Values estimated by a neural network for known or invented materials (not simulated directly).

ML-hybrid DFT (HSE06) run on Ca5ZnO6 [C2/m, monoclinic], europium on the zinc site (remark: further charges may be stable) finished: donor level (0/+1) above Ev = 3.11 eV
ML-DFT (r2SCAN) run on Zr3C2 [Fddd, orthorhombic], (1 0 2) facet finished: Cl adsorption energy (r2SCAN) = -3.15 eV
ML-r2SCAN+rVV10 with HSE06 band edges run on Al(100) contact to tetragonal MgSiN2(110) (remark: this method failed a lab check) finished: n-type Schottky barrier = 1.86 eV
ML-DFT (r2SCAN) run on V2Se3 [C2/c, monoclinic], neutral missing selenium atom, in the selenium-rich limit finished: formation energy = 2.61 eV
ML-DFT (r2SCAN) run on NbSCl [Pmmn, orthorhombic] finished: plasma frequency ωp = 2.59 eV
ML-DFT (r2SCAN) run on Co2Sb3As3 [R-3, rhombohedral] finished: electronic contribution to the dielectric constant from r2SCAN = 23.8
an ML model of a learned potential run on melt-quenched amorphous Sc9As7Sb28Te56 finished: density ρ = 5.69 g cm⁻³
ML-hybrid DFT (HSE06) run on SrGa2Ge2O8 [P2_1/c, monoclinic], antimony on the germanium site (remark: further charges may be stable) finished: acceptor ionization energy (−1/0) = 3.87 eV
ML-DFT (r2SCAN) run on Ag3Au8 [Immm] finished: plasma frequency ωp = 7.71 eV
ML-DFT (r2SCAN) run on Nb4P3 [P212121] finished: predicted electronic band gap = 0.00 eV
ML-DFT (r2SCAN) run on CaB4O6F2 [P-1, triclinic] finished: electronic contribution to the dielectric constant from r2SCAN = 2.25
ML-DFT (r2SCAN) run on SnIr7 [Fm-3m, cubic], (1 1 0) facet finished: E_surf = 2.47 J/m²
ML-RPBE run on Hf2WTe4 [C2/m, monoclinic], (1 1 1) facet finished: energy of carbon adsorption with the revised Perdew–Burke–Ernzerhof (RPBE) functional = 2.85 eV
ML-DFT (r2SCAN) run on CaMn4Be3Si5 [P6_3/mmc, hexagonal] finished: plasma frequency ωp = 2.21 eV
ML-hybrid DFT (HSE06) run on MgCo4(Ru2O7)4 [P1, triclinic] finished: predicted electronic band gap = 0.47 eV
ML-r2SCAN+rVV10 run on LiY2AgTe4 [P21] finished: bulk modulus = 42.5 GPa
ML-r2SCAN+rVV10 with HSE06 band edges run on LiCl(100) grown on LaRhO3(100), fit 3 finished: VBM of LiCl relative to LaRhO3 = -2.32 eV
ML-DFT (r2SCAN) run on Zr2Sc3Co18Rh [P4_2/mmc, tetragonal], (1 0 2) facet finished: E_surf = 2.24 J/m²
ML-DFT (r2SCAN) run on ScHfNiPd [F-43m] finished: G-modulus = 39.3 GPa
ML-DFT (r2SCAN) run on K2Mg(CO3)2 [R-3m] finished: electronic part of the relative permittivity (εel) = 2.46
ML-DD-RSH-CAM run on La3CuGeSe7 [P6_3, hexagonal], zirconium on the lanthanum site (remark: further charges may be stable) finished: donor level (0/+1) above Ev = 1.83 eV
ML-DFT (r2SCAN) run on ScPdAl [Pnma, orthorhombic] finished: ΔHf = -0.88 eV atom⁻¹
ML-r2SCAN+rVV10 run on Cu2HfSe3 [P2_1/m, monoclinic], (0 1 0) facet finished: ionization potential (IP) = 5.25 eV
ML-HSE06 + SOC run on InxAl1−xAs (x = 0.5)/Al0.375Ga0.625As0.75Sb0.25 heterojunction, pseudomorphic on GaAs(001) (remark: this method failed a lab check) finished: VBM of In0.5Al0.5As relative to Al0.375Ga0.625As0.75Sb0.25 = -0.34 eV